Machine-learning estimates, not calculations

estimated r2SCAN+rVV10 predicts that P42/nmc ZrO2(100) on P42/nmc HfO2(001) has a work of separation of 2.13 J m-2.
estimated r2SCAN+rVV10 gives hexagonal SrPd₅(0001)/β-Co(111) a work of separation of 3.3 J m-2.
estimated r2SCAN+rVV10 gives tetragonal PrOI(001)/rock-salt NiO(100) a work of separation of 0.37 J m-2.
estimated r2SCAN+rVV10 gives trigonal Zr₅Te₆(101̄0)/cubic Mo₃Ge(111) a work of separation of 2.71 J m-2.